ML-r²SCAN gives the scandium antimonide/Ga₂AsSb(110) metal-semiconductor junction a specific interfacial energy of 0.50 J m-2.
ML-r²SCAN gives the VPt₃/gallium antimonide (110) metal-semiconductor junction a specific interfacial energy of 0.14 J m-2.
ML-r²SCAN predicts that the RhGa/AlGaN₂(0001̄) metal-semiconductor junction has a specific interfacial energy of 2.24 J m-2.
ML-r²SCAN predicts that the yttrium antimonide/silicon(100) metal-semiconductor junction has a specific interfacial energy of 1.01 J m-2.
ML-r²SCAN predicts that the LaIr₂/gallium nitride (0001) metal-semiconductor junction has a specific interfacial energy of 1.29 J m-2.
ML-r²SCAN gives the Ti₂Pd₃/aluminum nitride (0001) metal-semiconductor junction a specific interfacial energy of 1.93 J m-2.
ML-r²SCAN predicts that Fe on ZnS(001) has a specific interfacial energy of 3.34 J m-2.
ML-r²SCAN predicts that the V₃Pd/AlGaSb₂(001) metal-semiconductor junction has a specific interfacial energy of 0.65 J m-2.
ML-r²SCAN gives the vanadium aluminum carbide/AlGaN₂(101̄0) metal-semiconductor junction a specific interfacial energy of 0.89 J m-2.
ML-r²SCAN predicts that the WRh₃/silicon(111) metal-semiconductor junction, with segregated Ga has a specific interfacial energy of -0.67 J m-2.
ML-r²SCAN predicts that the VPt₂/germanium(100) metal-semiconductor junction has a specific interfacial energy of 0.50 J m-2.
ML-r²SCAN gives the thulium/α-Ga₂O₃(0001) metal-semiconductor junction a specific interfacial energy of -7.09 J m-2.
ML-r²SCAN gives the Nb₆C₅/3C-SiC(100) metal-semiconductor junction a specific interfacial energy of 2.35 J m-2.
ML-r²SCAN gives YRh5 on SiGe(110) a specific interfacial energy of -2.52 J m-2.
ML-r²SCAN gives YIn on AlGaN2(10-10) a specific interfacial energy of -0.06 J m-2.
ML-r²SCAN gives the Zr₂Cu/O-terminated diamond(111) metal-semiconductor junction a specific interfacial energy of -6.16 J m-2.
ML-r²SCAN gives the barium monogermanide/β-Ga₂O₃(100) metal-semiconductor junction a specific interfacial energy of -2.04 J m-2.
ML-r²SCAN predicts that TaGe2 on GaAs(110) has a specific interfacial energy of 1.15 J m-2.
ML-r²SCAN predicts that the hafnium disilicide/InGaAs₂(110) metal-semiconductor junction has a specific interfacial energy of 0.55 J m-2.
ML-r²SCAN gives the chromium diphosphide/gallium nitride (0001̄) metal-semiconductor junction a specific interfacial energy of 1.77 J m-2.
ML-r²SCAN predicts that the purple plague/indium arsenide (110) metal-semiconductor junction has a specific interfacial energy of 0.72 J m-2.
ML-r²SCAN predicts that Nb3Ir on Si(111), with segregated Ca has a specific interfacial energy of 0.20 J m-2.
ML-r²SCAN predicts that the HfPd₃/O-terminated diamond(111) metal-semiconductor junction has a specific interfacial energy of -3.38 J m-2.
ML-r²SCAN gives the lanthanum monosulfide/zinc sulfide (110) metal-semiconductor junction a specific interfacial energy of -0.26 J m-2.